Machine-learning estimates, not calculations

When substitutional Na on the Al sublattice next to an extra, interstitial N atom in 2H-AlN is calculated with ML-estimated HSE06 (remark: shallow levels aren't counted), the thermodynamic -1/-2 level above the valence band is 3.6 eV. We ran ML-HSE06 on Hf at a site normally held by In with the S-on-O substitution as its nearest neighbour in bixbyite In2O3 and found that its fixed-charge binding energy (q = +7) is -1.72 eV. When a nearest-neighbor pair of Zr on the W site and substitutional Nb on the W sublattice in bulk 2H-WS2 is calculated with surrogate HSE06 (remark: shallow levels aren't counted), the thermodynamic charge transition level (-1/-2) from the valence band is 0.67 eV. We ran ML-estimated HSE06 on the As_O-Ta_Zn complex in wurtzite ZnO and found that its neutral complex dissociation energy is 2.2 eV. We ran ML-HSE06 on mobile interstitial W [+6] in monoclinic HfO2 and found that its activation energy for migration is 2.45 eV. When a single N atom replacing O adjacent to a single Na atom replacing Sr in tetragonal SrTiO3 (I4/mcm) is calculated with ML-predicted HSE06 (remark: shallow levels aren't counted), the transition level above valence band (+1/-2) is 1.71 eV. We ran surrogate HSE06 on interstitial C beside Y substituting for Si in α-quartz SiO2 and found that its binding energy of the pair in charge state -1 is 0.95 eV. When the S-on-As substitution with an interstitial Cu atom as its nearest neighbour in zinc-blende GaAs is calculated with ML-estimated HSE06, the binding energy of the neutral pair is 0.66 eV. We ran ML-estimated HSE06 on one Be atom in place of a host Ga atom adjacent to an extra N atom between lattice sites in wurtzite GaN and found that its binding energy (positive if they attract) (Be_Ga(-1) + N_i(0) → Be_Ga–N_i(-1)) is 0.94 eV. When the C_Si substitutional defect as a nearest neighbour of a single Be atom replacing Si in silicon is calculated with ML-estimated HSE06, the Fermi-level-dependent binding energy at the conduction band's bottom is 0.15 eV. When a Fe atom occupying a B site beside an Al atom occupying a B site in h-BN is calculated with ML-estimated HSE06 (remark: shallow levels aren't counted), the ε(+1/0) above the valence band maximum is 0.89 eV. When La on Ga's site next to Na on Ga's site in zinc-blende GaP is calculated with estimated HSE06, the binding energy (attraction positive) for La_Ga(0) + Na_Ga(0) → La_Ga–Na_Ga(0) is 0.34 eV. We ran surrogate HSE06 on one O atom in an interstitial position with one C atom in an interstitial position as its nearest neighbour in β-Si3N4 and found that its complex binding energy for total charge -1 is 2.68 eV. We ran ML-predicted r2SCAN on Co migration by the interstitial mechanism in SiC (P63mc) (4H, charge 0) and found that its migration enthalpy is 1.44 eV. When In on Ga's site next to Ta on Ga's site in β-Ga2O3 is calculated with ML-predicted HSE06, the binding energy (positive if they attract) (In_Ga(0) + Ta_Ga(0) → In_Ga–Ta_Ga(0)) is 0.07 eV. When O on the Se sublattice immediately neighbouring F substituting for Se in 2H-WSe2 is calculated with ML-predicted HSE06, the energy gain upon F_Se(+1) + O_Se(0) → F_Se–O_Se(+1) is 0.36 eV. We ran ML-predicted HSE06 on the C_Sn-H_i pair in rutile SnO2 (remark: shallow levels aren't counted) and found that its transition level for +2/+1 relative to the VBM is 0.05 eV. We ran surrogate r2SCAN on mobile interstitial Br with charge +1 in CaF2 (Fm-3m) (fluorite-type) and found that its activation energy for migration is 1.11 eV. We ran ML-estimated HSE06 on a nearest-neighbor pair of a Fe_i interstitial and As on the Zn site in zinc-blende ZnS (remark: shallow levels aren't counted) and found that its location of ε(+3/+2) above the valence band edge is 0.24 eV. When B on the Al site paired with P in place of one O atom in θ-Al2O3 is calculated with surrogate HSE06, the energy lowering upon pairing, B_Al(0) + P_O(+3) → B_Al–P_O(+3) is 2.2 eV. We ran ML-estimated r2SCAN on Cd_i carrying total charge +2 in zinc-blende BAs and found that its migration barrier is 1.4 eV. We ran ML-HSE06 on a complex of Ga replacing a Zn atom and a Fe_i interstitial in InGaZnO4 (P2/m) (an ordered alloy) (remark: shallow levels aren't counted) and found that its CBM-referenced depth of ε(+3/+2) is 1.76 eV. When a complex of a Sr_Hf substitution and an Y_Si substitution in hafnon, HfSiO4 is calculated with surrogate HSE06, the binding energy (positive if they attract) (Fermi level at the valence band's top) is 0.2 eV. We ran estimated HSE06 on the La_Zn–V_Zn complex in the -1 charge state in zinc-blende ZnTe and found that its migration barrier is 1.7 eV.